AuIrSi₃ in No. 65 by ML-r²SCAN -> interband imaginary permittivity ε″ at 1.25 eV 15.7
NiGaHf₄ in No. 141 by ML-r²SCAN -> v_l 4.00 km s⁻¹
CaLaPdCu in Amm2 by ML-r²SCAN -> B 53 GPa
SrAs₂ in No. 98 by ML-r2SCAN+rVV10 -> estimated direct-gap volume deformation potential a_V 0.34 eV
ZrTa2O7 in Cm by ML-r2SCAN+rVV10 -> splitting between the lowest and second-lowest conduction bands 0.32 eV
BaGaO₃ in No. 63 by ML-r2SCAN+U shifted to the HSE06 gap -> threshold energy for direct absorption of 1 per micrometer 4.15 eV
Pt₆Mn₅Si in No. 65 by ML-r²SCAN -> interband imaginary permittivity ε″ at 0.75 eV 32.2
Ba₂(C₂O₄)(O₂) in No. 12 by ML-r2SCAN+U shifted to the HSE06 gap -> index of refraction along c at a wavelength of 589 nm 1.63